Surrogate-model predictions

tetragonal ZrO2 (001) grown on hexagonal BN (0001) was studied in ML-r²SCAN+rVV10, where its work of separation per unit area equals 0.33 J/m².